Surrogate-model predictions

With ML-estimated r²SCAN+rVV10, we obtain for Pnma TiB(001) on P63mc AlN(0001)A (remark: this method failed a lab check: work of separation) a work of separation of 3.32 J/m².
With ML-estimated r²SCAN+rVV10, we obtain for Ir(001)/BeO(11−20) (wurtzite structure) (remark: this method failed a lab check: a work of adhesion's change between two substrates) a work of separation of 1.09 J/m².
With ML-estimated r²SCAN+rVV10, we obtain for I41/amd WB(112) on Pm-3m Na3OCl(100) (remark: this method failed a lab check: work of separation) a work of separation of 2.02 J/m².
Calculations on Ti3B4(001) [Immm] deposited on V5Si3(101) [I4/mcm] with ML-estimated r²SCAN+rVV10 yield a work of separation of 4.3 J/m².
Calculations on CuSe2(010) [Pnnm] deposited on RbAlF4(001) [P4/mbm] with ML-estimated r²SCAN+rVV10 (remark: this method failed a lab check: work of separation) yield a work of separation of 0.16 J/m².
Calculations on Fm-3m ZrN(100) on Fm-3m LaTe(100) with ML-estimated r²SCAN+rVV10 yield a work of separation of 1 J/m².
Calculations on Pbcn Mo2C(111) on P63/mmc Zn(0001) with ML-estimated r²SCAN+rVV10 yield a work of separation of 2.88 J/m².
With ML-estimated r²SCAN+rVV10, we obtain for InTaO4(010) [P2/c] deposited on C(110) [Fd-3m] a work of separation of 2.25 J/m².